Task: estimate the ML-r2SCAN+rVV10 result for AgHgInTe3 in Cm (at 300 K).
Answer: CV per unit volume 1.18 MJ/(m³ K)

Task: estimate the ML-r2SCAN result for a neutral C monovacancy (v_C) in niobium vanadium carbide (NbVC2) in P63/mmc, No. 194 (C-rich).
Answer: change in total magnetic moment 0.00 μ_B

Task: estimate the ML-r2SCAN+rVV10 result for ordered Y3NiTe1.5Se0.5 in C2/m, No. 12.
Answer: ε″ (interband, 0.5 eV) 38.8

Task: estimate the ML-r2SCAN result for strontium rhodium arsenide (SrRhAs2) in R-3m, No. 166.
Answer: ρλ along the most favorable axis 15.9 ×10⁻¹⁶ Ω m²